Estimates for ideal, clean interfaces

Compound, Method, Work per unit area to separate the interface into two free surfaces [J m⁻²]
BaZrN2(001)/Ge(100) stack, ML-predicted r2SCAN+rVV10, 1.8
Mo5Si3(100)/Pr(0001) stack, ML-predicted r2SCAN+rVV10, 3.1